ML-r2SCAN+rVV10 predicts that amorphous Ta56Fe44 oxide (remark: a learned potential made the glass) has a ρ of 6.9 g cm⁻³. ML-r2SCAN+rVV10 gives Os(0001)/CaMoO4(001) (remark: this method failed a lab check) a work of separation of 1.0 J/m2. ML-r2SCAN+rVV10 predicts that a (0001)-oriented Na2Rh6P3Te6 surface in P-31m has an E_surf of 0.3 J/m2. ML-r2SCAN predicts that the (110) facet of Tl2CS3 (thallium(I) trithiocarbonate) in C2/c has an E_vac − E_VBM of 5.0 eV. ML-r2SCAN+U gives a neutral missing La atom in La2InGaO6 in P21/c (La-rich limit) an energy of formation of 13.0 eV. ML-r2SCAN predicts that Ge14S74Sn12 glass (remark: a learned potential made the glass) has an εs of 8. ML-r2SCAN predicts that a neutral missing Ti atom in ordered TiGe1.5Si0.5 in C2221 (Ti-rich limit) has an energy of formation of 3.4 eV. ML-r2SCAN+rVV10 with HSE06 band edges predicts that the Zn(10-10)–ML MoS2 interface (remark: this method failed a lab check) has an n-type Schottky barrier height of 0.5 eV. ML-r2SCAN+rVV10 predicts that amorphous Ti38Si33Lu17Ba12 oxide (remark: a learned potential made the glass) has a Young's modulus E of 82 GPa. ML-r2SCAN gives an isolated Sb solute atom in 3C-elemental silver a solution energy relative to the elemental solute of 0.2 eV. an ML model of a dielectric-dependent hybrid+SOC gives the Pb0.5Ba0.5SnO3–AgTaO3 heterointerface, coherently strained to (001)-oriented NdGaO3 (remark: this method failed a lab check) a band offset CBM(second layer) − CBM(first layer) of 0.4 eV. ML-r2SCAN predicts that a (101)-oriented Lu4CON2 surface in I4/mmm has an E_surf of 1.7 J/m2. ML-r2SCAN gives NaAlO2 in Pnma (at 300 K) an isotopically pure lattice thermal conductivity of 11 W/m·K. ML-r2SCAN gives CaZn(BO3)F in P-6 a modulus of rigidity (G) of 34 GPa. ML-r2SCAN gives Hf9U3Ni12Sb16 in I-43d a static dielectric constant ε0 of 35. ML-r2SCAN+rVV10 gives Nb5Te8 in C2/m an estimated energy gap of 0.0 eV.